Surrogate-model predictions

According to estimated r2SCAN+rVV10, Im-3m W(111) on Fd-3m LaRu2(111) has an ideal work of separation of 4 J/m².